Surrogate-model predictions

h-BN [P63/mmc], F on N's site next to Mo on B's site / ML-DFT-HSE06 (remark: shallow levels aren't counted) / charge-state transition level (−1/−2) referenced to the VBM 5.36 eV
2H-AlN, I on the N site paired with Ca on the Al site / surrogate DFT-HSE06 (remark: shallow levels aren't counted) / charge-state transition level (+1/−1) referenced to the VBM 4.88 eV